Rough figures, taken from calculations and perturbed at random

α-Al2O3, nearest-neighbour configuration of F occupying one O site and the Zr_Al substitutional defect by approximate HSE06 -> energy released by the reaction F_O(+1) + Zr_Al(+1) → F_O–Zr_Al(+2) -0.72 eV
o-HfO2 [Pca21], substitutional Mg on the Hf site immediately neighbouring C on the O sublattice by approximate HSE06 -> binding energy (positive if they attract) (C_O(-2) + Mg_Hf(-2) → C_O–Mg_Hf(-4)) -1.52 eV
wurtzite GaN, Cd on the Ga sublattice in the first coordination shell of one O atom in place of a host N atom by approximate HSE06 -> binding energy (positive if they attract) (between neutral defects) 4 eV
Si-I, Al_Si-Au_Si complex by approximate HSE06 -> binding energy of the -2 complex 0.4 eV